Q: What does ML-r2SCAN on a learned potential's paths give for Sb vacancy hopping in MoSbO5 (space group R-3m) (path: the easiest)?
A: The migration barrier is 1.99 eV.

Task: estimate the ML-r2SCAN0 result for YBMo3O12 (space group P1) (remark: without LO-TO splitting).
Answer: highest phonon wavenumber at q = 0 (without LO–TO splitting) 1172 cm⁻¹

Task: estimate the ML-r2SCAN with hybrid band edges result for the a-N0.6Pr0.4O2.1/4H-SiC interface (remark: a learned potential made the glass; this method failed a lab check; 4f levels left out).
Answer: conduction band discontinuity (N0.6Pr0.4O2.1 relative to 4H-SiC) 1.02 eV

Task: estimate the ML model of the study of adsorption in HSE06 (starting from r2SCAN's structures) result for Au2BaCsSb2(0001) (space group P-3m1).
Answer: DFT-HSE06 adsorption energy of atomic sulfur -0.58 eV

Task: estimate the ML-r2SCAN result for Ga3ZnY4 (space group Pmm2).
Answer: heat of formation -0.65 eV atom⁻¹

Q: What does ML-r2SCAN+rVV10 give for a-C59B26N15 (mass density 2.388 g cm⁻³) (remark: a learned potential made the glass)?
A: The Young modulus is 279 GPa.

Task: estimate the ML-r2SCAN+rVV10 result for CoSO3·5H2O (space group P1).
Answer: B0 35.9 GPa

Q: What does ML-r2SCAN give for IrErGe (space group P63mc) (remark: without LO-TO splitting)?
A: The highest phonon wavenumber at q = 0 (without LO–TO splitting) is 221 cm⁻¹.

Q: What does ML-r2SCAN give for neutral Vac_N in RhRb4N5 (space group I4) (N-rich)?
A: The formation energy is 0.70 eV.

Q: What does ML-r2SCAN+rVV10 give for Zn18H42O2OsMo2 (space group P-1)?
A: The estimated band gap is 2.05 eV.

Task: estimate the ML-HSE06 result for Si2CO6(100) (space group Ima2) (from the bulk band edges).
Answer: ionization potential 9.56 eV

Task: estimate the ML-HSE06+SOC result for the In0.625Ga0.375As–InP heterointerface (substrate: InAs(001)) (remark: this method failed a lab check).
Answer: conduction band step from In0.625Ga0.375As to InP 0.44 eV

Q: What does ML-r2SCAN with HSE06's shift give for a-Si0.96Zr0.04O1.53N0.313 (remark: a learned potential made the glass; this method failed a lab check)?
A: The estimated Tauc gap is 5.06 eV.

Q: What does ML-r2SCAN+rVV10 give for amorphous 60.4SnO2-29.7ZnO-9.9In2O3 (mol%) (remark: a learned potential made the glass)?
A: The density is 6.48 g/cm^3.

Q: What does ML-r2SCAN give for TiSi2O6(110) (space group C2/c)?
A: The ionization potential is 7.73 eV.

Task: estimate the ML-r2SCAN result for WSc2N4(30-31) (space group P-6m2).
Answer: surface energy γ 1.26 J m-2